## AlBiCCl5 [P-1]
ML-r2SCAN+rVV10 results
average electron effective mass: 3 m_0

## AgH6Rb2Rh [P-3m1]
ML-DFT-r2SCAN results
average electron effective mass: 0.9 m_0

## Cs3GaNb4W4O24 [P1]
ML-r2SCAN+U results
average electron effective mass: 3 m_0

## C21H15NO3 [P-1]
ML-r2SCAN+rVV10 results
average electron effective mass: 8 m_0

## stannic carbonate [P2_1/c]
ML-DFT-r2SCAN results
average electron effective mass: 0.9 m_0

## KRbSnZn [Amm2]
ML-DFT-r2SCAN results
average electron effective mass: 0.7 m_0

## HfSn2SeS3 [Pnma]
ML-r2SCAN+rVV10 results
average electron effective mass: 0.6 m_0

## C22H42Br4AgO6 [P-1]
ML-r2SCAN+rVV10 results
average electron effective mass: 12 m_0

## NaO13Pr3Si4 [P-1]
ML-DFT-r2SCAN results
average electron effective mass: 0.6 m_0

## Ba5O2Sb2 [Cc]
ML-DFT-r2SCAN results
average electron effective mass: 0.9 m_0

## C7H12O10PbS [P-1]
ML-r2SCAN+rVV10 results
average electron effective mass: 5 m_0

## ordered Li2PuTe1.8S1.2 [P-1]
ML-r2SCAN+rVV10 results
average electron effective mass: 12 m_0